Formula; Space group; Case; Theory; Result
(010)-oriented monoclinic Rh5Bi8 surface; C2/m; -; ML-RPBE; E_ad of H using RPBE 0.00 eV
monoclinic BiO(HCO3); C2/m; (111) surface plane, from the bulk band edges; ML-r²SCAN; ionization energy 6.58 eV
orthorhombic Mg3Pd7P2; Cmmm; -; ML-r²SCAN; predicted band gap 0.00 eV
Ni2Ga3 deposited on CdZnTe2(110); -; -; ML-r²SCAN; interface energy per unit area 1.10 J m-2